Rough figures, taken from calculations and perturbed at random

crystal, symmetry, case, theory, remark, binding energy (positive if they attract) (Ca_Zr(0) + Y_Zr(0) → Ca_Zr–Y_Zr(0)) [eV]
monoclinic ZrO2, P21/c, Ca on Zr's site next to Y on Zr's site, approximate HSE06 hybrid DFT, the host may rearrange around Ca_Zr–Y_Zr(0); the host may rearrange around Ca_Zr(0), 0.63